# Neural-network predictions for known or invented materials

Hf3SiB4C4N4 [P63]
functional: ML-DFT-r2SCAN
elastic shear modulus: 148 GPa

natrotantite (Na2Ta4O11), (11-20) facet
functional: ML-r²SCAN+rVV10
VBM depth below vacuum: 7.1 eV

Al0.125Ga0.875N–In0.125Al0.875N heterointerface grown on GaN(10−10)
functional: ML-HSE06 with spin–orbit coupling
remark: this method failed a lab check
ΔEc (second layer relative to the first layer): 0.4 eV

CsGe(HPO3)2 [Cmc2_1]
functional: ML-DFT-HSE06
high-frequency relative permittivity: 2.5

P63mc CdS(11-20) on Fd-3m Lu2Ti2O7(110)
functional: ML-r²SCAN+rVV10
remark: this method failed a lab check
work of interfacial separation: 0.5 J/m2

TbNi(SO4)(OH)3 [P2_12_12_1]
functional: ML-r²SCAN+U
enthalpy of formation: -2.0 eV/atom

SrPt3Te2 [C2/m], (20-1) surface
functional: an ML model of the study of adsorption in HSE06+D4 (starting from r²SCAN's structures)
sulfur adsorption energy E_ads at the HSE06-D4 level: -0.9 eV

AgAlO2 [P63/mmc], Ga on Al's site
functional: ML-DD-RSH-CAM
remark: further charges may be stable
(1+/0) thermodynamic transition level above the valence band edge: 0.3 eV

amorphous SiO2/HfO2 gate stack with 75% Ta–25% Dy oxide dipole layer
functional: ML-DFT-r2SCAN
remark: a learned potential made the glass; this method failed a lab check; the HfO2 is largely crystalline
threshold voltage shift: -0.15 V

diamond(111) contacted by Sc3FeC4
functional: ML-r²SCAN with HSE06 band edges
remark: this method failed a lab check
electron barrier height: 4.2 eV

HgIrAs2 (mercury iridium arsenide) [P-4m2]
functional: ML-r²SCAN+rVV10
compression modulus: 82 GPa

PbHfO3/KTa0.25Nb0.75O3 on SrZr0.75Sn0.25O3(001)
functional: an ML model of a dielectric-dependent hybrid with spin–orbit coupling
remark: this method failed a lab check
ΔEv (first layer relative to the second layer): 0.5 eV

Ga(010) contact to 1L SnS
functional: ML-r²SCAN+rVV10
work per unit area to rigidly separate the interface: 1.0 J/m2

CuZn2AlTe4 (copper zinc aluminum telluride) [I-42m], point defect Co_Zn, optimal growth conditions for forming the defect
functional: ML-r²SCAN+rVV10 with HSE06 band edges
remark: further charges may be stable
formation energy for EF in the middle of the band gap: 0.3 eV

AlV4P5 (aluminum vanadium phosphide) [P3m1], (10-12) facet
functional: ML-DFT-r2SCAN
surface formation energy: 1.6 J/m2

C10H24BrAs2NaO5 [C2]
functional: ML-r²SCAN and r²SCAN+rVV10
static relative permittivity: 4.2